Surrogate-model predictions

ML-predicted hybrid DFT (HSE06) gives Cu_i-V_O in monoclinic HfO2 in P21/c, no. 14 a binding energy (positive if they attract) (v_O(+2) + Cu_i(+1) → v_O–Cu_i(+3)) of 0.26 eV.